ML-HSE predicts that monoclinic Mg8Cd4In3Co3Se4S14 in C2/m has an electronic dielectric constant of 6.28.
ML-r2SCAN+U and HSE06 predicts that orthorhombic Cs2Ti2Co2Ni4O15 in Cmcm has an electronic dielectric constant of 4.99.
ML-r2SCAN+U and HSE06 gives monoclinic Sr10Mn2W3Se5O30 in P2_1 an electronic dielectric constant of 3.62.
ML-r2SCAN and r2SCAN+rVV10 predicts that monoclinic Sr2ZnSbP in P2_1/m has an electronic dielectric constant of 8.7.
ML-r2SCAN and r2SCAN+rVV10 gives Zn2SiTe2SO in Cmcm an electronic dielectric constant of 6.35.
ML-r²SCAN predicts that monoclinic ZnBi2S4 in C2 has an electronic dielectric constant of 9.3.
ML-r2SCAN+U+rVV10 and HSE06 gives monoclinic HfFe2SnTe2O12 in Cc an electronic dielectric constant of 4.15.
ML-r2SCANh predicts that triclinic MnGa6Ge2O12 in P-1 has an electronic dielectric constant of 3.77.
ML-r2SCAN+U and HSE06 predicts that Ho8Cr7SbO32 in I222 has an electronic dielectric constant of 4.23.
ML-HSE gives cubic V2MnTeO6 in Fm-3m an electronic dielectric constant of 7.18.
ML-r²SCAN gives trigonal Si37B35 in P3m1 a clamped-ion permittivity ε_∞ computed with the r2SCAN functional of 10.4.
ML-HSE gives monoclinic CrH10C16N6Cl2O5 in P2/c an electronic dielectric constant of 3.08.
ML-r²SCAN gives monoclinic MgSb4Se7 in P2_1 a clamped-ion permittivity ε_∞ computed with the r2SCAN functional of 11.9.
ML-HSE gives monoclinic TlAlI4 in P2_1/c an electronic dielectric constant of 4.03.
ML-r²SCAN gives monoclinic MgZnGe in P2_1 a clamped-ion permittivity ε_∞ computed with the r2SCAN functional of 24.3.
ML-PBE0 predicts that hexagonal LuPrO3 in P6_3/m has an electronic dielectric constant of 3.68.